Estimates for ideal, clean interfaces

Compound; Method; Remark; Work of separation [J/m²]
P63/mmc AlTi4N3(0001) on P63mc ZnO(0001)A; ML-r2SCAN+rVV10; this method failed a lab check: work of separation; 4.68
film of TiSe(10-10) (P6_3/mmc) on GeO2(10-11) (P3_121); ML-r2SCAN+rVV10; this method failed a lab check: work of separation; 1.46
R-3m SrCN2(01-12) on P4/nmm CaHCl(001); ML-r2SCAN+rVV10; -; 0.49
film of InGaAs2(001) (P-4m2) [zincblende (100)] on ThOSe(001) (P4/nmm); ML-r2SCAN+rVV10; -; 0.74